Predictions of a model fitted to DFT for known or invented materials

ML-DFT (r2SCAN) gives Ti2Nb7GaFe3Sn (Amm2) a shear modulus of 65 GPa.
ML-hybrid DFT (HSE06) predicts that distrontium stannate (P21/c) has a shear modulus of 42.5 GPa.
ML-r2SCAN+rVV10 predicts that Pb2TiO4 (Pnma) has a shear modulus of 17.8 GPa.
ML-r2SCAN+rVV10 predicts that Hf6Al3Cu2Ag3Ir2Au2 (P-62m) has a shear modulus of 66 GPa.
ML-r2SCAN+rVV10 predicts that Sc3NiSn2 (Pnma) has a shear modulus of 44.1 GPa.
ML-DFT (r2SCAN) gives Ba2Ca6Ni9Sn5Ge7 (C2/m) a shear modulus of 32.8 GPa.
ML-r2SCAN+rVV10 predicts that Nd4PTe3 (C2/m) has a shear modulus of 35.5 GPa.
ML-DFT (r2SCAN) gives Ti4V2Si3C3 (C2/c) a shear modulus of 135 GPa.